# Learned estimates of DFT results for known or invented materials

When ZnAl2GeN4 (space group Cmc21) is calculated with ML-r²SCAN, the estimated energy gap is 3.12 eV. We ran ML-r²SCAN on Ag3Cu (space group Pm-3m) and found that its estimated energy gap is 0.00 eV. We ran ML-r²SCAN+U on Mg2Ni3O8 (space group R-3m) and found that its estimated energy gap is 1.30 eV. When Y4As2Pt3Se3 (space group C2/m) is calculated with ML-r²SCAN+rVV10, the estimated energy gap is 0.00 eV. When La4Pd12Ge (space group Im-3m) is calculated with ML-r²SCAN, the estimated energy gap is 0.00 eV. We ran ML-r²SCAN on Sc3Nb10In2Ir6Pd9 (space group Cm) and found that its estimated energy gap is 0.00 eV. When Sr5La5Ag4Pt2 (space group P21/m) is calculated with ML-r²SCAN, the estimated energy gap is 0.00 eV. We ran ML-r²SCAN+rVV10 on Rb2AcBiSe4 (space group P2/m) and found that its estimated energy gap is 2.08 eV.